Estimates from a network trained on simulations for real and hypothetical materials:

[ML-r2SCAN+U] Mn2 O15 V8 (C2/c): maximum local magnetic moment = 4 μB
[ML-DFT-r2SCAN] In11Sn (P6/mmm): ε″ (interband, 0.75 eV) = 80
[ML-r2SCAN shifted to the HSE06 gap] Hg1 O8 Sm1 W2 (P1̄): reciprocal dispersive power = 22
[ML-DFT-r2SCAN] Pt1 Sc1 Zn11 (C2/m): stiffness matrix element C11 = 173 GPa
[ML-DFT-r2SCAN] Mg3 Pd2 Ti4 (P2/m): C_abs/V of a small sphere in water (400–700 nm) = 17 μm²/μm³
[ML-DFT-r2SCAN] F5 Pd2 Tl1 (Imma), temp. 300 K: frequency ω at which the normalized cumulative κL reaches 50% = 48 1/cm
[ML-DFT-r2SCAN] As2 Co1 Fe1 (Pmn2₁): reflectivity at 633 nm = 52 %
[ML-DFT-HSE06] Ag2Al2TeS3 (C2): estimated direct gap Eg,dir with spin-orbit coupling included = 2.6 eV
[ML-DFT-r2SCAN] Ca4 Sc8 Se3 (C2/m): cohesive energy = 3.9 eV per atom
[ML-r2SCAN+rVV10 and r2SCAN] Rb6 S4 Se8 Tb3 Y3 (Cmcm): hole polaron binding energy = 76 meV
[ML-DFT-r2SCAN] AgSb6Al12 (R-3): reflectivity at 650 nm = 63 %
[ML-r2SCAN+rVV10] Ag2LiTi2Te6 (P312): ρ = 6.4 g/cm^3
[ML-DFT-r2SCAN] Sr2MoInO (P4/mmm): √⟨v_F²⟩ = 4.8 ×10⁵ m/s
[ML-DFT-r2SCAN] Mg2 Rh1 Zr1 (P4/mmm): ρλ along the most favorable axis = 13 ×10⁻¹⁶ Ω m²
[ML-DFT-r2SCAN] HfFeCuSn (C2/m): wavelength at the reflectance minimum = 509 nm
[ML-DFT-r2SCAN] Co9 Ti2 Zr1 (R3̄m): ε″ (interband, 1.25 eV) = 43